ML estimates.

ML-DD-RSH-CAM run on CaY2S4 in Pnma, zirconium dopant on an yttrium site (Zr(Y)) (remark: further charges may be stable) finished: (+/0) level relative to the valence band maximum = 2.6 eV
ML-HSE06 run on bismuth phosphate in P21/c, vanadium dopant on a bismuth site (remark: further charges may be stable) finished: (+/0) level relative to the valence band maximum = 1.5 eV
ML-HSE06 run on MgAlBSe3O in P-1, Sb on Mg's site (remark: further charges may be stable) finished: (+/0) level relative to the valence band maximum = 1.9 eV
ML-DD-RSH-CAM run on alpha-BaHf(PO4)2, niobium dopant on a hafnium site (Nb(Hf)) (remark: further charges may be stable) finished: (+/0) level relative to the valence band maximum = 4.7 eV
ML-DD-RSH-CAM run on Rh2Ge3Se3 in R-3, F on Se's site (remark: further charges may be stable) finished: (+/0) level relative to the valence band maximum = 0.7 eV
ML-DD-RSH-CAM run on Ag2HgSnTe3S in Cm, La on Hg's site (remark: further charges may be stable) finished: (+/0) level relative to the valence band maximum = 0.6 eV
ML-r2SCAN with HSE06 band edges run on MgCa7O8 in Cm, chlorine dopant on an oxygen site (Cl(O)) (remark: further charges may be stable) finished: (+/0) level relative to the valence band maximum = 5.4 eV
ML-DD-RSH-CAM run on Ga8Sn3Te17 in Pm, Te vacancy (remark: further charges may be stable) finished: (+/0) level relative to the valence band maximum = 0.4 eV